* melt-quenched amorphous La₀.₃₇Hf₀.₂₇Y₀.₂₂Si₀.₁₄Ox: ML-r2SCAN+rVV10 (remark: a learned potential made the glass) average coordination number of the cations 6.23
* melt-quenched amorphous Al-Si-Hf-O-N (cation ratio Al:Si:Hf = 57:27:16, N/(N+O) = 0.5): ML-r2SCAN+rVV10 (remark: a learned potential made the glass) average coordination number of the cations 4.46
* melt-quenched amorphous Hf₀.₃₅Y₀.₃₃Si₀.₁₇Al₀.₁₅Ox: ML-r2SCAN+rVV10 (remark: a learned potential made the glass) average coordination number of the cations 5.75
* melt-quenched amorphous Zr-Nb-O-N (cation ratio Zr:Nb = 81:19, N/(N+O) = 0.45): ML-r2SCAN+rVV10 (remark: a learned potential made the glass) average coordination number of the cations 5.93